Estimates, from a fitted model

# ML-estimated lattice constant c [Angstrom]; ML-estimated fusion temperature [K]; ML-estimated bulk modulus B [GPa]; ML-estimated formation enthalpy [eV per atom]; ML-estimated volume per atom [Å³ per atom]
tetragonal ZnAs2Rh2 (P4/mbm) is 5.99, 1264, 130, -0.47, 15.6
trigonal Yb2TeO2 (P-3m1) is 8.13, 1878, 90, -2.92, 18.3
hexagonal intermetallic Ce7W3 (P6_3mc) is 6.30, 1103, 46, 0.01, 27
hexagonal NaCaCO3F (P-62m) is 4.609, 1327, 59, -2.63, 13.0
rhombohedral BaNi2PVO8 (R-3) is 18.14, 1578, 71, -2.35, 12.2
tetragonal Rb2PbN2Cl2O6 (I4_1/amd) is 14.56, 654, 20, -1.03, 18.9
Rb5Ni4Sn5H4S17N (I-4m2) is 9.91, 903, 25, -0.67, 24
Na7Hf6F31 (R-3) is 10.42, 912, 42, -3.76, 13.7
hexagonal iron gold oxide Fe2Au3O4 (P6_3/mmc) is 12.33, 1352, 140, -0.85, 13.0
CeZn2Ge2 (P4/mmm) is 7.51, 1292, 78, -0.51, 19.6
hexagonal barium chromium carbide Ba3CrC3 (P6_3/m) is 5.16, 1281, 33, -0.20, 24
Sm0.9702La0.0098Bi0.81Te1.21 (P4/nmm) is 11.09, 1600, 60, -1.24, 30
hexagonal KNiMo2BO11 (P6_122) is 9.53, 1047, 41, -1.89, 14.5
tetragonal zirconium scandium oxide Zr0.9Sc0.1O1.9091 (P4_2/nmc) is 7.62, 2399, 190, -3.80, 11.3
tetragonal tin palladium oxide Sn0.94Pd0.06O2 (P4_2/mnm) is 3.735, 2068, 210, -1.93, 11.8
rhombohedral rubidium erbium bromide Rb3ErBr6 (R-3) is 15.29, 1031, 13, -2.12, 39
trigonal magnesium palladium selenide MgPd2Se3 (P-3m1) is 5.89, 1179, 71, -0.66, 20